Rough figures, taken from calculations and perturbed at random

According to approximate HSE06, N on O's site next to Zn on Ga's site in beta-Ga2O3 (space group C2/m) (remark: N_O–Zn_Ga(+6) is lower with its parts further apart; N_O–Zn_Ga(+6) may not be converged) has an E_bind (energy cost of separating the pair) for N_O•••• + Zn_Ga• + h⁺ -> (N_O-Zn_Ga)•••••• of 0.83 eV.
According to approximate HSE06, a vacancy on the O sublattice adjacent to Ti substituting for Hf in polar orthorhombic hafnium(IV) oxide (space group Pca2_1) has an E_bind (energy cost of separating the pair) for Ti_Hf′′ + V_O′′ -> (Ti_Hf-V_O)′′′′ of 0.53 eV.